Estimates for ideal, clean interfaces

{"compound": "tetragonal TiAl (110) on top of B27-TiB (101)", "method": "estimated r2SCAN+rVV10", "work per unit area to separate the interface into two free surfaces [J/m^2]": 3.86}
{"compound": "tetragonal Nb3B2 (100) on top of orthorhombic FeAl6 (001)", "method": "estimated r2SCAN+rVV10", "work per unit area to separate the interface into two free surfaces [J/m^2]": 3.74}
{"compound": "marcasite-type NiSb2 (101) on top of hexagonal BeO (11-20)", "method": "estimated r2SCAN+rVV10", "remark": "this method failed a lab check: work of separation", "work per unit area to separate the interface into two free surfaces [J/m^2]": 0.36}
{"compound": "cubic RuAl (110) on top of fcc Au (111)", "method": "estimated r2SCAN+rVV10", "work per unit area to separate the interface into two free surfaces [J/m^2]": 3.01}
{"compound": "hexagonal Sr (10-11) on top of orthorhombic NiSi (011)", "method": "estimated r2SCAN+rVV10", "work per unit area to separate the interface into two free surfaces [J/m^2]": 2.32}